{"formula": "tetragonal ClOSb", "sg": "I4/m, No. 87", "xc": "ML-r²SCAN+U", "shear modulus [GPa]": 12.8}
{"formula": "BiTaO4", "sg": "I41/amd", "case": "Ta on Bi's site, in the growth that favours it most", "xc": "ML-r²SCAN with HSE06 band edges", "remark": "further charges may be stable", "formation energy with Fermi level in mid gap [eV]": 1.02}
{"formula": "O impurity in Ag at T = 550 K", "xc": "ML-r2SCAN meta-GGA", "free energy of segregation to grain boundaries [eV]": -0.37}
{"formula": "Fe65Zr17Y4Si14 glass (at.%)", "xc": "ML-r2SCAN meta-GGA", "remark": "a learned potential made the glass", "density [g/cm³]": 6.79}
{"formula": "monolayer BiOI/As(0001) interface", "xc": "ML-r²SCAN+rVV10 with HSE06 band edges", "remark": "this method failed a lab check", "electron barrier [eV]": -0.18}
{"formula": "tetragonal Cu4Te4Zr", "sg": "I-42m, No. 121", "case": "Zr_i diffusion, ion charge: 1, path: the easiest", "xc": "ML-r²SCAN on a learned potential's paths", "migration barrier [eV]": 1.26}
{"formula": "tetragonal BePt4Zn3", "sg": "P4/mmm, No. 123", "xc": "ML-r2SCAN meta-GGA", "plasma frequency [eV]": 6.87}
{"formula": "orthorhombic Ac2Mn6Te15Y4", "sg": "Pnn2, No. 34", "xc": "ML-r²SCAN+rVV10", "hole mass [m_e]": 0.62}
{"formula": "V(110)/YF3(010) (β-YF3 structure) interface", "xc": "ML-r²SCAN+rVV10 with HSE06 band edges", "electron barrier [eV]": 3.31}
{"formula": "cubic Cu2MoO4", "sg": "I-43d, No. 220", "case": "neutral point defect V_O, O-rich", "xc": "ML-r²SCAN+U", "formation energy [eV]": 4.21}
{"formula": "triclinic C26H34Cl4NONbPd", "sg": "P1, No. 1", "xc": "ML-r²SCAN+rVV10", "electron effective mass [electron masses]": 19.1}
{"formula": "monoclinic BLiO2", "case": "point defect Cr_Li", "xc": "ML-r²SCAN with HSE06 band edges", "remark": "further charges may be stable", "transition level above valence band (0/-1) [eV]": 6.41}